Surrogate-model predictions

Q: What does surrogate r2SCAN+rVV10 give for body-centered tetragonal In (101) on a hexagonal YCu5 (10-10) substrate?
A: The ideal work of separation (W_sep) is 2.1 J/m2.